crystal  theory  remark  static dielectric constant
amorphous Ge51S35Te9Se5  ML-r2SCAN meta-GGA  a learned potential made the glass  20.7
amorphous ZrO2-Ta2O5-Sc2O3 (20.4 mol% Ta2O5 and 20.4 mol% Sc2O3, balance ZrO2)  ML-r2SCAN meta-GGA  a learned potential made the glass  21.9
amorphous Nb82Ta14Ti4 oxide  ML-r2SCAN meta-GGA  a learned potential made the glass  23.9
amorphous Ga2O3/Al2O3-doped SnO2 (18.1 mol% Ga2O3 and 2.4 mol% Al2O3)  ML-r2SCAN meta-GGA  a learned potential made the glass  13.7
amorphous Ti69Te31 oxide  ML-r2SCAN meta-GGA  a learned potential made the glass  26.7
amorphous Si62B18Ti17Li3 oxide  ML-r2SCAN meta-GGA  a learned potential made the glass  5.01
amorphous Y66Ta21W13 oxide  ML-r2SCAN meta-GGA  a learned potential made the glass  18.8
amorphous Bi2O3-P2O5-ZrO2 (26.1 mol% ZrO2 and 22.6 mol% P2O5, balance Bi2O3)  ML-r2SCAN meta-GGA  a learned potential made the glass  21.0
amorphous Se46Te37As10Si7  ML-r2SCAN meta-GGA  a learned potential made the glass  17.2
amorphous Sr61Hf29Sc10 oxide  ML-r2SCAN meta-GGA  a learned potential made the glass  14.7
amorphous TiO2-BaO (37 mol% BaO, balance TiO2)  ML-r2SCAN meta-GGA  a learned potential made the glass  18.3
amorphous Al2O3-GeO2-ZrO2 (43.9 mol% Al2O3 and 11.5 mol% ZrO2, balance GeO2)  ML-r2SCAN meta-GGA  a learned potential made the glass  9.6